According to ML-DFT-r2SCAN, the (100) surface of Sr3Fe3N5 (strontium iron nitride) (P-1) (from the bulk band edges) has an E_vac − E_VBM of 2.4 eV.